La₃Si₂O₇Cl₃ in P2₁ by ML-r2SCAN meta-GGA => static dielectric constant 14.4
SnRbTe₃(100) surface in P2₁/c by ML-r2SCAN meta-GGA => ionization energy 4.65 eV
trigonal Ho₂O₂Se(0001) with a tetragonal ZrGeO₄(001) overlayer by ML-r2SCAN+rVV10 with HSE06 band edges (remark: 4f levels left out) => valence offset (film less substrate) -3.12 eV
TaAg₂CsS₄ in Ama2, temperature: 300 by ML-r2SCAN+rVV10 => mean lattice thermal conductivity with one isotope of each element at 300 K by the Boltzmann equation in r2SCAN 0.39 W/(m K)